{"formula": "(110) HInCu5 surface", "sg": "I-4m2, tetragonal", "xc": "ML-r2SCAN", "ΔE_ads(COOH) at the r²SCAN level [eV]": -0.83}
{"formula": "(213) Sc3SiHg2GeSb8 surface", "sg": "I-4, tetragonal", "xc": "ML-PBEsol", "surface energy per unit area [J/m^2]": 0.55}
{"formula": "CdS(0001) with a HfMo2 overlayer", "xc": "ML-r2SCAN", "specific interfacial energy [J/m^2]": -0.35}
{"formula": "amorphous Ti64Cu36 oxide", "xc": "ML-r2SCAN+rVV10", "remark": "a learned potential made the glass", "elastic modulus (E) [GPa]": 110}
{"formula": "SnPb2W6O24", "sg": "P2_1/c, monoclinic", "xc": "ML-vdW-DF3-opt2", "estimated band gap [eV]": 1.45}
{"formula": "monolayer MoSSe (S side down) on Cd(10-10)", "xc": "ML-r2SCAN+rVV10", "unrelaxed separation energy per unit area [J/m^2]": 0.47}
{"formula": "HfPt7Ge2", "sg": "I4/mmm, tetragonal", "xc": "ML-r2SCAN", "unscreened plasma frequency [eV]": 4.12}
{"formula": "SiGe(001) with an Ir2Si overlayer", "xc": "ML-r2SCAN with HSE06 band edges", "remark": "this method failed a lab check", "n-SBH [eV]": 0.81}
{"formula": "Sr18Sn2Bi6As3P", "sg": "P21/c", "case": "P vacancy", "xc": "ML-r2SCAN+rVV10 with HSE06 band edges", "remark": "further charges may be stable", "(+/0) thermodynamic transition level above the valence band edge [eV]": 1.00}
{"formula": "AuGaTiO5", "sg": "C2/c", "case": "(010) surface, from the bulk band edges", "xc": "ML-r2SCAN", "valence band maximum below the vacuum level [eV]": 7.14}
{"formula": "LiZnAlTe3", "sg": "Cc", "xc": "ML-r2SCAN", "static k value": 8.8}
{"formula": "GaAs0.375Sb0.625/AlSb on AlAs0.125Sb0.875(001)", "xc": "ML-HSE06+SOC", "remark": "this method failed a lab check", "CBO (AlSb relative to GaAs0.375Sb0.625) [eV]": 0.82}
{"formula": "monolayer MoSSe (S side down)/TiC(100)", "xc": "ML-r2SCAN+rVV10", "unrelaxed separation energy per unit area [J/m^2]": 0.48}
{"formula": "monolayer PtSe2/TiN(100)", "xc": "ML-r2SCAN+rVV10", "unrelaxed separation energy per unit area [J/m^2]": 1.02}
{"formula": "BaAg2SnSeS3", "sg": "P1", "case": "Pt on S's site", "xc": "ML-r2SCAN+rVV10 with HSE06 band edges", "remark": "further charges may be stable", "(0/−) thermodynamic transition level above the valence band edge [eV]": 0.45}
{"formula": "interface of In0.875Ga0.125As with In0.625Al0.3125Ga0.0625As0.5P0.5 (substrate: GaP(001))", "xc": "ML-HSE06+SOC", "remark": "this method failed a lab check", "CBO (In0.625Al0.3125Ga0.0625As0.5P0.5 relative to In0.875Ga0.125As) [eV]": 0.54}
{"formula": "Cu3Ga/amorphous Al2O3 interface, with 4.5 interfacial O atoms per nm²", "xc": "ML-r2SCAN", "remark": "a learned potential made the glass", "unrelaxed interfacial separation energy per unit area [J/m^2]": 2.53}
{"formula": "Tc4Ag12TeSe3O16", "sg": "C2/c, monoclinic", "xc": "ML-r2SCAN", "estimated band gap [eV]": 0.84}
{"formula": "melt-quenched amorphous Si-La-Al-O-N (cation ratio Si:La:Al = 65:28:7, N/(N+O) = 0.31)", "xc": "an ML model of a learned potential", "mass density ρ_m [g cm⁻³]": 3.92}
{"formula": "LaPO4(010) (monazite type) with an Ag(001) overlayer", "xc": "ML-r2SCAN+rVV10 with HSE06 band edges", "n-SBH [eV]": 3.41}
{"formula": "ZrSiO4(101) (zircon type) with a Tl(0001) overlayer", "xc": "ML-r2SCAN+rVV10 with HSE06 band edges", "n-SBH [eV]": 2.65}
{"formula": "ZnSb2O6(101) on SiC(110) (F-43m)", "xc": "ML-r2SCAN+rVV10 with HSE06 band edges", "VBO (ZnSb2O6 relative to SiC) [eV]": -1.82}
{"formula": "(001) ScW2Sn surface", "sg": "P4/nmm, tetragonal", "xc": "ML-r2SCAN", "work function φ [eV]": 4.44}
{"formula": "monolayer MoSSe (S side down)/TiS2", "xc": "ML-r2SCAN+rVV10 with HSE06 band edges", "remark": "this method failed a lab check", "n-SBH [eV]": 1.40}
{"formula": "melt-quenched amorphous Si-Al-Sc-La-O-N (cation ratio Si:Al:Sc:La = 47:29:15:9, N/(N+O) = 0.12)", "xc": "ML-r2SCAN", "remark": "a learned potential made the glass", "estimated bandgap energy with band tails included [eV]": 3.57}
{"formula": "melt-quenched amorphous tin indium zinc oxide (Sn0.74In0.16Zn0.1O1.82)", "xc": "ML-r2SCAN+rVV10", "remark": "a learned potential made the glass", "energy of formation ΔE_f [eV per atom]": -1.74}
{"formula": "aluminum (Al)", "case": "N as a dilute alloying solute", "xc": "ML-r2SCAN", "ΔH_sol (elemental solute reference) [eV]": -0.05}
{"formula": "K(111) on a Cu2CdGeSe4(103) substrate", "xc": "ML-r2SCAN+rVV10 with HSE06 band edges", "remark": "this method failed a lab check", "n-SBH [eV]": 0.02}
{"formula": "monolayer PtS2/IrTe2", "xc": "ML-r2SCAN+rVV10 with HSE06 band edges", "remark": "this method failed a lab check", "n-SBH [eV]": 0.86}
{"formula": "monolayer WSSe (S side down)/Zn(0001)", "xc": "ML-r2SCAN+rVV10 with HSE06 band edges", "remark": "this method failed a lab check", "n-SBH [eV]": 0.37}
{"formula": "AlH2", "sg": "I4/mmm", "xc": "ML-r2SCAN", "unscreened plasma frequency [eV]": 5.32}
{"formula": "melt-quenched amorphous zinc indium tin oxide (Zn0.85In0.11Sn0.04O1.095)", "xc": "ML-r2SCAN", "remark": "a learned potential made the glass", "zero-frequency dielectric constant": 13.0}